compound	space group	case	functional	remark	result
K5Ca3AuCl6F6	P-1	-	ML-r2SCAN meta-GGA	-	formation energy from the elements -2.90 eV/atom
InCr2VO6	R3	-	ML-r²SCAN+U and HSE06	-	electronic dielectric constant 4.92
As26Ag74 glass	-	-	ML-r²SCAN with HSE06's shift	a learned potential made the glass; this method failed a lab check	estimated Tauc band gap 1.49 eV
LaMgCu2	I41/amd	(110) face	ML-r2SCAN meta-GGA	-	surface energy γ 0.97 J/m2
Rb2PrTe2I	Cmce	-	ML-r²SCAN+rVV10	-	formation energy from the elements -1.62 eV/atom
Co5Pb3	Fd-3m	(110) face	ML-r2SCAN meta-GGA	-	surface energy γ 0.53 J/m2
Np2Zn4O13	C2/m	-	ML-r2SCAN meta-GGA	-	rigidity modulus 29.7 GPa
LiLaTaSCl7	R3m	-	ML-r²SCAN+rVV10	-	effective mass of a hole (m*h) 5.1 m_0
CaMgPt2Sr2	P-3m1	(10-12) face	ML-r2SCAN meta-GGA	-	vacuum work function 2.74 eV
Ca3Si4Bi3Mo15O2	P-1	-	ML-r2SCAN meta-GGA	without LO-TO splitting	ω_max(Γ) 517 cm-1
71.5HfO2-10.9K2O-10.3Lu2O3-7.3SiO2 glass (mol%)	-	-	ML-r²SCAN+rVV10	a learned potential made the glass	material density 7.93 g/cc
FeBeC4N4	P-43m	Li_i defect	an ML model of the study of a defect (r²SCAN, against HSE06's band edges)	further charges may be stable	energy of formation of the defect with the Fermi energy at the gap centre, in the growth limit that favours it 1.14 eV